Estimates, from a fitted model

Columns: ML-estimated lattice constant a [Å]; ML-estimated formation enthalpy [eV/atom]; ML-estimated Young's modulus [GPa]
tetragonal Tl2Ir (I4/mmm, no. 139): 5.675 0.13 80
tetragonal BaHfN1.9O0.1 (P4/nmm, no. 129): 4.176 -1.61 118
hexagonal Nd0.6Sc0.4CrGe3 (P63/mmc, no. 194): 6.71 -0.48 146
hexagonal TiO0.06Se1.94 (P63/mmc, no. 194): 3.459 -1.25 53
tetragonal SeGeSb (P4/nmm, no. 129): 5.989 -0.22 42.0
C15 CePt2: 8.01 -1.05 168
hexagonal Gd0.9Y0.1NiMg (P-62m, no. 189): 7.74 -0.28 66
cubic CsNbMoO6 (Fd-3m, no. 227): 10.28 -2.43 95
tetragonal ZrAs1.4Se0.475S0.025 (P4/nmm, no. 129): 3.828 -1.11 152
Ca2NCl (Fd-3m): 4.408 -1.80 106
W7Ni3B8 (P6/mmm): 5.516 -0.42 498
hexagonal Fe3.125Co0.14Ir0.035Ge (P63/mmc, no. 194): 5.365 -0.11 158
trigonal AgLiZnSe2 (P-3m1, no. 164): 4.345 -0.77 57
tetragonal Al2Pd (I4/mcm, no. 140): 6.310 -0.67 121
cubic Pr3GeS0.225N0.675O0.05 (Pm-3m, no. 221): 6.122 -1.16 93
tetragonal Pr2MnSnS5 (I4/mcm, no. 140): 8.25 -1.63 77
rhombohedral NdFe3(AgO3)4 (R32, no. 155): 7.85 -1.22 138
tetragonal CuInO3 (P42/mnm, no. 136): 5.094 -1.24 157
EuPtNiH4 (P213): 5.682 -0.48 84
Ce0.59La0.41 (Fm-3m): 6.52 -0.06 32.7
tetragonal Ag3BiO4 (P4122, no. 91): 6.250 -0.50 44.1
Li12Mg3Sn4 (I-43d): 8.53 -0.37 58
rhombohedral AgCrS0.8Se1.2 (R3m, no. 160): 3.741 -0.58 63
rhombohedral Ho3CrO6 (R-3, no. 148): 9.46 -3.56 205